Surrogate-model predictions for known or invented materials (not simulated directly):

Q: What does ML-HSE06 give for K3La2(PO4)3(010) (space group C2/c) (from the bulk band edges)?
A: The valence band maximum below the vacuum level is 6.11 eV.

Q: What does ML-r²SCAN give for the (100) surface of Ba2V2O7 (space group Cmc21) (from the bulk band edges)?
A: The valence band maximum below the vacuum level is 5.44 eV.

Task: estimate the ML-HSE06 result for BeAs2(001) (space group C2/c) (from the bulk band edges).
Answer: valence band maximum below the vacuum level 4.93 eV

Task: estimate the ML-r2SCAN+U result for FeNbO2F4(001) (space group C2) (from the bulk band edges).
Answer: valence band maximum below the vacuum level 9.79 eV

Task: estimate the ML-HSE06 result for CsTi2H2F11(01-2) (space group P-1) (from the bulk band edges).
Answer: valence band maximum below the vacuum level 11.23 eV

Q: What does ML-r²SCAN give for Gd2Be2GeO7(101) (space group P-421m) (from the bulk band edges)?
A: The valence band maximum below the vacuum level is 6.75 eV.

Q: What does ML-r²SCAN give for the (101) surface of Ce4PtO9 (space group Fmmm) (from the bulk band edges)?
A: The valence band maximum below the vacuum level is 5.56 eV.

Q: What does ML-r²SCAN give for Na2Ge2S5(101) (space group I4122) (from the bulk band edges)?
A: The valence band maximum below the vacuum level is 5.97 eV.

Q: What does ML-r2SCAN+rVV10 give for the (10-2) surface of Cs2Mg4Ga2Cu2Te2S7 (space group P-1) (from the bulk band edges)?
A: The valence band maximum below the vacuum level is 4.46 eV.

Task: estimate the ML-r2SCAN+U result for Ca2CrNbO6(010) (space group P21/c) (from the bulk band edges).
Answer: valence band maximum below the vacuum level 5.91 eV

Task: estimate the ML-HSE06 result for Pb2HoAl3O8(111) (space group Pn-3m) (from the bulk band edges) (remark: 4f levels left out).
Answer: valence band maximum below the vacuum level 6.54 eV

Task: estimate the ML-HSE06 result for LiAl3P2Se2(0001) (space group P-6m2) (from the bulk band edges).
Answer: valence band maximum below the vacuum level 4.28 eV